The numbers that follow are not calculations or measurements: all are machine-learned estimates of what the specified method would give. Some random noise has been added.

In the ML-predicted HSE06 hybrid DFT description of La on Be's site next to Se on O's site in wurtzite BeO (P63mc), the binding energy (> 0 is attractive) for neutral pair from neutral constituents is -1.4 eV.
Next is the Ag(111)/ReB2(11-20) boundary decorated with O at an areal density of 5.3 nm^-2 (remark: this method has passed no lab check, and failed one on pairs that react), where ML-predicted r2SCAN+rVV10 puts the relaxed separation work (lower of the values for leaving the impurity on the film or on the substrate) at 1.6 J/m^2.
We consider the Pt(001)/SrMoO4(112) junction incorporating 7.4e14 Mg atoms per square centimetre (remark: not checked against measurements), for which the ML-predicted r2SCAN meta-GGA separation energy per unit area (after relaxation, impurity kept on the side that minimizes the energy) is about 0.9 J/m^2.
When single-layer WSe2 with Si at a site normally held by Se sitting right next to an extra Hf atom on the monolayer is treated with ML-predicted HSE06 hybrid DFT, the binding energy (cost of moving the two defects far apart, all species neutral) is 1.4 eV.
The work of separation (relaxed separated slabs minus the joined interface, per unit area, with the impurity on its preferred side) for a layer of Co(0001) on a substrate of Li3PO4(110) with O at an areal density of 5.2 nm^-2 sandwiched between them (remark: this method failed a lab check: a work of adhesion's change between two substrates), according to ML-predicted r2SCAN+rVV10, is 0.4 J/m^2.
Within ML-predicted r2SCAN+rVV10, the relaxed separation work (lower of the values for leaving the impurity on the film or on the substrate) for Pb(111) bonded to Nb-terminated NbB2(0001) with 9.3 atoms of N per square nanometre in between (remark: this method has passed no lab check, and failed one on pairs that react) comes to 1.2 J/m^2.
Turning to the NiAl(110)/TaB(111) interface after the addition of 1/2 ML of Si (remark: not checked against measurements), the ML-predicted r2SCAN meta-GGA impurity-modified work of separation amounts to about 1.9 J/m^2.
